Estimated by a model fitted to DFT

ML-estimated DFT-HSE06 predicts that the Al$_{B}$-Y$_{B}$ associate in c-BN has a binding energy (positive if they attract) (Al_B(0) + Y_B(+2) → Al_B–Y_B(+2)) of 0.24 eV.

estimated DFT-r2SCAN gives vacancy-mediated F diffusion on the Cu sublattice in Cu a migration barrier of 0.75 eV.

ML-DFT-HSE06 predicts that F on Si's site next to vanadium (V, which isn't a vacancy) on Si's site in 4H-SiC (space group P63mc) (remark: shallow levels aren't counted) has a transition level above valence band (+2/+1) of 0.86 eV.

ML-predicted DFT-HSE06 gives the Mg$_{C}$-Ru$_{C}$ associate in diamond (C) (remark: shallow levels aren't counted) a transition level above valence band (-1/-2) of 5.17 eV.

surrogate DFT-HSE06 predicts that Ti on Ce's site next to W on Ce's site in ceria (CeO2) (space group Fm-3m) has a binding energy (positive if they attract) (Ti_Ce(+2) + W_Ce(+2) → Ti_Ce–W_Ce(+4)) of 0.21 eV.

estimated DFT-HSE06 predicts that N on Si's site next to interstitial Fe in diamond cubic Si (space group Fd-3m) has a binding energy (positive if they attract) (N_Si(-1) + Fe_i(0) → N_Si–Fe_i(-1)) of 1.14 eV.

ML-predicted DFT-HSE06 gives the Bi$_{Ge}$-Te$_{Ge}$ associate in Ge a binding energy (positive if they attract) (Fermi level at the valence band's top) of -0.69 eV.

estimated DFT-HSE06 gives the Ga$_{Al}$-Mo$_{Al}$ associate in α-Al$_2$O$_3$ (space group R$\bar{3}$c) (remark: shallow levels aren't counted) a transition level above valence band (+3/+2) of 1.62 eV.